Surrogate-model predictions

zincblende BAs, O_i diffusion, charge state -2 | ML-DFT (r2SCAN) | migration barrier 1.78 eV
Si3N4 (P63/m), Zr migration by the interstitial mechanism, β-phase, charge +4 | ML-predicted DFT (r2SCAN) | migration barrier 0.74 eV
GaP (F-43m), vanadium migration by the interstitial mechanism, zinc-blende, charge 0 | ML-hybrid DFT (HSE06) | migration barrier 1.08 eV
fcc Cu, migration of the Cr_Cu–Va_Cu pair | ML-estimated DFT (r2SCAN) | migration barrier 0.76 eV
hexagonal La2O3, Se_i diffusion, charge state -2 | estimated DFT (r2SCAN) | migration barrier 0.94 eV
θ-Al2O3, Zr_i diffusion, charge state 0 | ML-predicted DFT (r2SCAN) | migration barrier 0.82 eV
4H-SiC, Mn_i diffusion, charge state +1 | ML-DFT (r2SCAN) | migration barrier 3.29 eV
Sc2O3 (Ia-3), Pd migration by the interstitial mechanism, bixbyite, charge 0 | surrogate hybrid DFT (HSE06) | migration barrier 0.87 eV
GaAs (F-43m), Nb migration by the vacancy mechanism, zinc-blende, on Ga's site, paired with a vacancy of Ga, charge -1 | ML-predicted hybrid DFT (HSE06) | migration barrier 2.12 eV
fluorite-type CaF2, Re_i diffusion, charge state +3 | surrogate DFT (r2SCAN) | migration barrier 2.55 eV
fcc Ir, migration of the Be_Ir–Va_Ir pair | ML-predicted DFT (r2SCAN) | migration barrier 1.74 eV
AlAs (F-43m), Pd migration by the interstitial mechanism, zinc-blende, charge +2 | ML-DFT (r2SCAN) | migration barrier 0.83 eV
Pt (Fm-3m), Zn migration by the vacancy mechanism, fcc, on Pt's site, paired with a vacancy of Pt | ML-predicted DFT (r2SCAN) | migration barrier 1.21 eV
bixbyite In2O3, Nb_i diffusion, charge state +5 | ML-DFT (r2SCAN) | migration barrier 1.76 eV
rock-salt TiN (Fm3̄m, no. 225), diffusion of nitrogen-site gold via nitrogen vacancies | ML-estimated DFT (r2SCAN) | migration barrier 3.54 eV
Ge (Fd-3m), Mg migration by the interstitial mechanism, diamond-cubic, charge 0 | estimated hybrid DFT (HSE06) | migration barrier 1.11 eV
zincblende InP, Mn_i diffusion, charge state +3 | estimated hybrid DFT (HSE06) | migration barrier 1.21 eV
rhombohedral LiTaO3, Na_i diffusion, charge state +1 | estimated DFT (r2SCAN) | migration barrier 1.59 eV
orthorhombic NiSi, H_i diffusion | ML-predicted DFT (r2SCAN) | migration barrier 0.53 eV
orthorhombic Si2N2O, Ba_i diffusion, charge state +2 | estimated hybrid DFT (HSE06) | migration barrier 1.35 eV
tetragonal ZrO2, Ar_i diffusion, charge state 0 | ML-DFT (r2SCAN) | migration barrier 1.17 eV
rhombohedral LaAlO3, Fe_i diffusion, charge state +1 | ML-estimated DFT (r2SCAN) | migration barrier 1.85 eV
bcc Ta, F_i diffusion | ML-estimated DFT (r2SCAN) | migration barrier 0.74 eV
monoclinic HfO2, migration of the C_Hf–Va_Hf pair, charge state -4 | surrogate hybrid DFT (HSE06) | migration barrier 2.18 eV